These calculated values have been blurred a little, so none is exact

- monoclinic HfO2 (P21/c), Ca on Hf's site next to Mg on Hf's site: approximate HSE06 (remark: the host may rearrange around Ca_Hf–Mg_Hf(0); the host may rearrange around Ca_Hf(0)) binding energy (positive if they attract) (Ca_Hf(0) + Mg_Hf(0) → Ca_Hf–Mg_Hf(0)) 0.68 eV
- zinc oxide (ZnO), H-Li pair (H_i–Li_Zn): approximate HSE06 (remark: Li_Zn probably holds its hole too weakly here) binding energy (positive if they attract) (Fermi level at mid-gap) 0.74 eV
- h-boron nitride (P63/mmc), N-C pair (N_B–C_B): approximate HSE06 (remark: the host may rearrange around N_B(-1)) binding energy (positive if they attract) (C_B(0) + N_B(-1) → C_B–N_B(-1)) 1.6 eV
- 4H-SiC (P63mc), O on C's site next to P on Si's site: approximate HSE06 binding energy (positive if they attract) (Fermi level at mid-gap) -0.2 eV
- diamond cubic Si (Fd-3m), Sb on Si's site next to a vacancy of Si: approximate HSE06 binding energy (positive if they attract) (Sb_Si(+1) + v_Si(0) → Sb_Si–v_Si(+1)) 0.98 eV
- bixbyite indium oxide, vacancy-Zr pair (V_In–Zr_In): approximate HSE06 binding energy (positive if they attract) (Zr_In(+1) + v_In(-3) → Zr_In–v_In(-2)) 1.64 eV
- gallium nitride (GaN), Ga-Fe pair (Ga_i–Fe_Ga): approximate HSE06 (remark: Fe_Ga–Ga_i(+1) has rearranged away from the named sites) binding energy (positive if they attract) (between neutral defects) 3.38 eV
- monoclinic zirconia, La-C pair (La_Zr–C_O): approximate HSE06 binding energy (positive if they attract) (C_O(0) + La_Zr(-1) → C_O–La_Zr(-1)) 0.09 eV
- sapphire (alumina), N-N pair (N_O–N_O): approximate HSE06 binding energy (positive if they attract) (N_O(+1) + N_O(+1) → N_O–N_O(+2)) 2.83 eV
- zircon (ZrSiO4), H-vacancy pair (H_i–V_Zr): approximate HSE06 (remark: the host may rearrange around v_Zr–H_i(+1); the host may rearrange around v_Zr(0)) binding energy (positive if they attract) (v_Zr(0) + H_i(+1) → v_Zr–H_i(+1)) 1.89 eV
- aluminum nitride (AlN), N-B pair (N_i–B_Al): approximate HSE06 binding energy (positive if they attract) (between neutral defects) 1.66 eV
- cubic Sc2O3 (Ia-3), Al on Sc's site next to F on O's site: approximate HSE06 binding energy (positive if they attract) (Al_Sc(0) + F_O(+1) → Al_Sc–F_O(+1)) 0.19 eV
- zinc-blende ZnS (F-43m), Na on Zn's site next to Na on Zn's site: approximate HSE06 binding energy (positive if they attract) (Na_Zn(-1) + Na_Zn(-1) → Na_Zn–Na_Zn(-2)) -0.49 eV
- tungstenite (tungsten disulfide) (P63/mmc), O-Mo pair (O_S–Mo_W): approximate HSE06 binding energy (positive if they attract) (Mo_W(0) + O_S(0) → Mo_W–O_S(0)) 0.01 eV
- cubic boron arsenide, vacancy-Si pair (V_B–Si_As): approximate HSE06 binding energy (positive if they attract) (Fermi level at the conduction band's bottom) -1.16 eV
- zircon-type hafnium silicate, vacancy-Al pair (V_O–Al_Si): approximate HSE06 binding energy (positive if they attract) (Al_Si(0) + v_O(+2) → Al_Si–v_O(+2)) 0.78 eV